Estimated by a model fitted to DFT

Pm-3m ErMg(110) on C2/c Y2MoO6(010) by estimated r²SCAN+rVV10 (remark: this method failed a lab check: work of separation) => work of separation 2.8 J/m²
tetragonal MnAl(201)/chalcopyrite MgGeP2(001) stack by estimated r²SCAN+rVV10 (remark: this method failed a lab check: work of separation) => work of separation 2.1 J/m²
tetragonal Ta2Ni(101)/trigonal TiSe2(0001) stack by estimated r²SCAN+rVV10 => work of separation 2.3 J/m²
Fd-3m NdMg2(110) on Pm-3m CsPbBr3(110) by estimated r²SCAN+rVV10 (remark: this method failed a lab check: work of separation) => work of separation 1.4 J/m²